Learned estimates of DFT results for known or invented materials (not simulated directly):

Q: What does ML-r²SCAN give for Fe12Ga3HfMo3Ti8 (No. 164)?
A: The unscreened plasma frequency is 2.22 eV.

Task: estimate the ML-r²SCAN result for Zr3Mn2Ag (P4/mmm).
Answer: unscreened plasma frequency 4.02 eV

Task: estimate the ML-r²SCAN result for Sr3Au4Ga4 (Immm).
Answer: unscreened plasma frequency 4.31 eV

Q: What does ML-PBEsol, from the Fermi surface give for Ba3Hg2Nb5O19Zn2 (No. 139)?
A: The average plasma frequency ω_p is 1.66 eV.

Task: estimate the ML-r²SCAN result for BiSeSm2 (No. 166).
Answer: intraband plasma energy at the r2SCAN level 4.01 eV

Task: estimate the ML-r²SCAN result for Fe20Ni27Pd3Si2 (No. 65).
Answer: unscreened plasma frequency 4.86 eV

Task: estimate the ML-r²SCAN result for Y3ZrN2 (Cmm2).
Answer: unscreened plasma frequency 2.39 eV

Q: What does ML-r²SCAN give for Co3Mg2P (No. 166)?
A: The unscreened plasma frequency is 2.84 eV.

Q: What does ML-r²SCAN give for Au2Pt3Zr (No. 191)?
A: The unscreened plasma frequency is 4.07 eV.

Task: estimate the ML-r²SCAN result for Ni12TiZn3 (No. 123).
Answer: unscreened plasma frequency 3.46 eV

Q: What does ML-r²SCAN give for BaCaIn2MgSr2 (No. 221)?
A: The unscreened plasma frequency is 2.61 eV.

Q: What does ML-r²SCAN give for Ga3SiSn (No. 8)?
A: The unscreened plasma frequency is 5.45 eV.

Q: What does ML-r²SCAN give for Fe3GaHfLaZn (No. 2)?
A: The unscreened plasma frequency is 1.97 eV.

Task: estimate the ML-r²SCAN result for Au12CrCu3 (No. 123).
Answer: unscreened plasma frequency 6.47 eV

Q: What does ML-r²SCAN give for Ge3Pd2Sc3 (No. 63)?
A: The unscreened plasma frequency is 2.68 eV.

Task: estimate the ML-r²SCAN result for Cu4Y5 (No. 193).
Answer: unscreened plasma frequency 2.40 eV

Task: estimate the ML-r²SCAN result for Ba4PdPt7Sb4Sn4 (No. 129).
Answer: unscreened plasma frequency 3.86 eV

Task: estimate the ML-r²SCAN result for AuZrNiCu (Amm2).
Answer: unscreened plasma frequency 3.83 eV

Q: What does ML-r²SCAN give for IrRu4Zr5 (No. 8)?
A: The unscreened plasma frequency is 4.01 eV.

Task: estimate the ML-r²SCAN result for Ni2Pt (No. 164).
Answer: unscreened plasma frequency 6.71 eV

Task: estimate the ML-r²SCAN result for Co4HfSc (No. 216).
Answer: unscreened plasma frequency 3.46 eV

Task: estimate the ML-r²SCAN result for Co2Mn5V (No. 139).
Answer: unscreened plasma frequency 3.01 eV

Q: What does ML-r²SCAN give for B2CrRu5Sc2 (No. 127)?
A: The unscreened plasma frequency is 3.27 eV.

Q: What does ML-r²SCAN give for Sc2GeC (P63/mmc)?
A: The unscreened plasma frequency is 4.75 eV.